Estimated by a model fitted to DFT

formula & space group & case & functional & remark & result \\
\hline
silicon & - & In at a Si site paired with a N atom at an interstitial site & ML-estimated HSE06 & shallow levels aren't counted & CBM-referenced depth of ε(0/-1) 0.02 eV \\
α-Al2O3 & R-3c & S on O's site next to interstitial Na & ML-HSE06 & shallow levels aren't counted & ε(+3/+2) measured down from the conduction band edge 6.84 eV \\
monoclinic HfO2 & - & Se at a site normally held by O next to substitutional N on the O site & ML-HSE06 & shallow levels aren't counted & +1/-1 level below the conduction band minimum 3 eV \\
rutile TiO2 & - & 1NN complex of interstitial K with the Se-on-O substitution & estimated HSE06 & shallow levels aren't counted & E_C − ε(+3/+1) 2.19 eV \\
Hf0.5Zr0.5O2 in hafnia's polar orthorhombic form, with Hf and Zr in alternate (001) planes & - & Be_Hf-Ti_Hf pair & ML-HSE06 & shallow levels aren't counted & charge transition level (+1/0) below the conduction band minimum 4.73 eV \\
wurtzite BeO & - & Zr_Be-F_i pair & ML-estimated HSE06 & shallow levels aren't counted & 0/-1 level below the conduction band minimum 2.83 eV \\
quartz-type GeO2 & - & complex of one Si atom in place of a host O atom and Li occupying one Ge site at nearest-neighbour separation & ML-HSE06 & shallow levels aren't counted & CBM-referenced depth of ε(-2/-3) 0.18 eV \\
sinoite (Si2N2O) & - & extra Be atom between lattice sites with Y on the Si sublattice as its nearest neighbour & ML-HSE06 & shallow levels aren't counted & transition level below conduction band (+1/-1) 1.79 eV \\
C & Fd-3m & Al on C's site next to interstitial Na & ML-estimated HSE06 & shallow levels aren't counted & transition level below conduction band (+1/0) 4.9 eV \\
zircon, ZrSiO4 & - & nearest-neighbor pair of arsenic substituting for silicon and an aluminum atom occupying a zirconium site & ML-HSE06 & shallow levels aren't counted & energy of the 0/-2 transition below the conduction band bottom 1.62 eV \\
4H-SiC & P63mc & nearest-neighbour pair of Te at a site normally held by C and the Mg_Si substitutional defect & surrogate HSE06 & shallow levels aren't counted & +1/0 transition level relative to the CBM (downward) 2.62 eV \\
bulk hexagonal BN & - & complex of F substituting for N and the Sb-on-B substitution at nearest-neighbour separation & ML-HSE06 & shallow levels aren't counted & CBM-referenced depth of ε(+4/+2) 5.46 eV \\
CuAu-I ordered InGaAs2 & P-4m2 & nearest-neighbour configuration of a single Si atom replacing Ga and N on the As sublattice, an ordered alloy & ML-HSE06 & shallow levels aren't counted & depth of the +1/-1 level below the CBM 0.04 eV \\
fluorite CaF2 & - & Zr_Ca-Na_i complex & ML-estimated HSE06 & shallow levels aren't counted & ε(+3/+2) measured down from the conduction band edge 3.3 eV \\
hexagonal La2O3 & - & nearest-neighbour pair of W occupying one La site and an interstitial N atom & ML-HSE06 & shallow levels aren't counted & transition level below conduction band (-1/-2) 0.77 eV \\
zinc-blende BAs & - & complex of one P atom in place of a host B atom and the Si_B substitutional defect at nearest-neighbour separation & surrogate HSE06 & shallow levels aren't counted & +3/+2 level below the conduction band minimum 1.36 eV \\